Surrogate-model predictions for known or invented materials (not calculations).

rhombohedral CdCl2 (0001)/tetragonal KInTe2 (211) interface by ML-r2SCAN+rVV10 (remark: this method failed a lab check) => work of separation 0.16 J/m²
bcc W (110)/ferroelectric orthorhombic ZrO2 (100) interface by ML-r2SCAN+rVV10 (remark: this method failed a lab check) => work of separation 2.36 J/m²
hexagonal Ta2GaC (0001)/cubic In2O3 (100) interface by ML-r2SCAN+rVV10 (remark: this method failed a lab check) => work of separation 3.48 J/m²
orthorhombic Gd3GaO6 (110)/trirutile MgSb2O6 (100) interface by ML-r2SCAN+rVV10 (remark: this method failed a lab check) => work of separation 1.48 J/m²
cubic Mo3Si (100)/rhombohedral RbSmS2 (10-14) interface by ML-r2SCAN+rVV10 (remark: this method failed a lab check) => work of separation 1.41 J/m²
trigonal HfTe2 (0001)/tetragonal Pd4Se (001) interface by ML-r2SCAN+rVV10 (remark: this method failed a lab check) => work of separation 1.54 J/m²
rhombohedral CaCO3 (10-14)/rhombohedral Bi2Se3 (0001) interface by ML-r2SCAN+rVV10 (remark: this method failed a lab check) => work of separation 0.28 J/m²
β-BaCu4S3 (011)/cubic InP (110) interface by ML-r2SCAN+rVV10 (remark: this method failed a lab check) => work of separation 0.89 J/m²
I4/mcm W5Si3(110) on Fm-3m SrS(100) by ML-r2SCAN+rVV10 (remark: this method failed a lab check) => work of separation 1.17 J/m²
cubic RhSi (111)/trigonal SiO2 (01-11) interface by ML-r2SCAN+rVV10 (remark: this method failed a lab check) => work of separation 1.68 J/m²
tetragonal SnO (001)/loellingite FeAs2 (001) interface by ML-r2SCAN+rVV10 (remark: this method failed a lab check) => work of separation 1.14 J/m²
Fm-3m Ca(111) on P-3m1 BaZn2P2(0001) by ML-r2SCAN+rVV10 (remark: this method failed a lab check) => work of separation 1.72 J/m²